Read every value below as a machine-learned estimate of what the stated method would give, not as a calculation or measurement. Some random noise has been added.

If ML-DFT-HSE06 is used for C on As's site next to Mo on B's site in cubic BAs (F-43m), the resulting binding energy (positive if they attract) (between neutral defects) is 2.3 eV.
Question: For the Ca_Ge–In_Ge center in diamond-cubic Ge (Fd-3m, cubic), what is the binding energy (positive if they attract) (between neutral defects) in ML-DFT-HSE06? Answer: 0.14 eV.
Applied to the carbon-titanium pair (C_Si–Tiᵢ) in diamond cubic silicon, ML-DFT-HSE06 gives the binding energy (positive if they attract) (between neutral defects) as about 0.4 eV.
Entry for Cd(0001) on B-terminated Mo$_2$B(001) with C at an areal density of 10.6 nm^-2 between them (remark: not checked against measurements): ML-DFT-r2SCAN relaxed separation work = about 0.6 J/m².
The dopant segregation energy (positive if the dopant prefers the semiconductor interior to every interface site) that ML-DFT-r2SCAN assigns to interstitial Cr where NbPt$_2$ meets Si(110) (remark: an idealized interface) is -1.7 eV.
